C3H10P2O2 in Pna21; ML-r²SCAN + spin-orbit coupling; energy separation of the spin-split conduction bands 0.0 meV
Hf₂Nb₃Ge in P6₃/mmc; ML-r2SCAN meta-GGA; imaginary part of the dielectric constant due to interband transitions at 0.75 eV 63